Estimates for ideal, clean interfaces

trigonal GeO₂(10-10)/GaAs(110); ML-predicted r2SCAN+rVV10; work of separation: 1.63 J m⁻²
CoSi₂(110)/Zr₂Si(101); ML-predicted r2SCAN+rVV10; work of separation: 3.45 J m⁻²
I41/amd WB(001) on P42/mnm MgH2(110); ML-predicted r2SCAN+rVV10 (remark: this method failed a lab check: work of separation); work of separation: 1.87 J m⁻²
CuAl₂(211)/cubic GeTe(100); ML-predicted r2SCAN+rVV10 (remark: this method failed a lab check: work of separation); work of separation: 1.12 J m⁻²
P63/mmc Cr2AlC(10-10) on P63/mmc V2AlC(10-10); ML-predicted r2SCAN+rVV10; work of separation: 5.05 J m⁻²
Ba₂Nb₅O₉(001)/cubic GeTe(110); ML-predicted r2SCAN+rVV10 (remark: this method failed a lab check: work of separation); work of separation: 1.08 J m⁻²
WTe₂(001)/PbSe(100); ML-predicted r2SCAN+rVV10 (remark: this method failed a lab check: work of separation); work of separation: 0.33 J m⁻²
P63/mmc Tb(10-10) on Im-3m Na(110); ML-predicted r2SCAN+rVV10; work of separation: 0.86 J m⁻²
TaAs(001)/Ag₂BaGeS₄(001); ML-predicted r2SCAN+rVV10 (remark: this method failed a lab check: work of separation); work of separation: 2.44 J m⁻²
LaBi(100)/LaSe(100); ML-predicted r2SCAN+rVV10; work of separation: 0.8 J m⁻²
Ti₂O(10-10)/Ca₂Si(100); ML-predicted r2SCAN+rVV10 (remark: this method failed a lab check: work of separation); work of separation: 2.2 J m⁻²
TiIr₃(110)/BaMg₂P₂(0001); ML-predicted r2SCAN+rVV10 (remark: this method failed a lab check: work of separation); work of separation: 3.15 J m⁻²
Ti₂AlN(10-10)/LaZn(110); ML-predicted r2SCAN+rVV10; work of separation: 1.65 J m⁻²
I-4 Zr3Te(110) on P63/mmc Hf(0001); ML-predicted r2SCAN+rVV10; work of separation: 3.84 J m⁻²
Pm-3m TiRu(111) on Fd-3m ZnGa2O4(111); ML-predicted r2SCAN+rVV10 (remark: this method failed a lab check: work of separation); work of separation: 3.54 J m⁻²
Pm-3m NiAl(111) on I4/mmm Sr4P2O(001); ML-predicted r2SCAN+rVV10 (remark: this method failed a lab check: work of separation); work of separation: 1.8 J m⁻²
Co₃O₄(100)/ZnGeAs₂(100); ML-predicted r2SCAN+rVV10; work of separation: 2.36 J m⁻²
P4/nmm TaMoN(001) on P6/mmm ZrB2(10-11); ML-predicted r2SCAN+rVV10; work of separation: 2.15 J m⁻²
TiAl(001)/Ag₂ZnSnS₄(001); ML-predicted r2SCAN+rVV10 (remark: this method failed a lab check: work of separation); work of separation: 3.51 J m⁻²
K₂O(111)/hexagonal CdSe(11-20); ML-predicted r2SCAN+rVV10; work of separation: 0.26 J m⁻²
P63/mmc Nb2AlC(0001) on Cmcm KCuO2(010); ML-predicted r2SCAN+rVV10 (remark: this method failed a lab check: work of separation); work of separation: 0.4 J m⁻²
ScB₂(11-20)/ZnO(11-20); ML-predicted r2SCAN+rVV10 (remark: this method failed a lab check: work of separation); work of separation: 2.88 J m⁻²
Sr₃SiO(010)/monoclinic HfZrO₄(001) [ferroelectric hafnia (100)]; ML-predicted r2SCAN+rVV10; work of separation: 1.6 J m⁻²
Ru₂B₃(10-10)/Ti₂GaN(10-10); ML-predicted r2SCAN+rVV10; work of separation: 2.98 J m⁻²
cubic TaN(100)/Nb₄N₅(001); ML-predicted r2SCAN+rVV10; work of separation: 3.84 J m⁻²
I4/mcm Ta2Ni(110) on F-43m CdS(100); ML-predicted r2SCAN+rVV10 (remark: this method failed a lab check: work of separation); work of separation: 2.9 J m⁻²
Ta₂N(0001)/Be(0001); ML-predicted r2SCAN+rVV10; work of separation: 4.72 J m⁻²
P213 CoSi(100) on P63/mmc Ti2GaC(0001); ML-predicted r2SCAN+rVV10; work of separation: 4.57 J m⁻²
ScNi₂(110)/Cr(110); ML-predicted r2SCAN+rVV10; work of separation: 4.26 J m⁻²
cubic TaN(100)/PtO₂(010); ML-predicted r2SCAN+rVV10 (remark: this method failed a lab check: work of separation); work of separation: 4.29 J m⁻²
R-3m As(0001) on P4/nmm CuMnAs(001); ML-predicted r2SCAN+rVV10; work of separation: 1.39 J m⁻²
TiTc(110)/Nb₃Pt(110); ML-predicted r2SCAN+rVV10; work of separation: 4.68 J m⁻²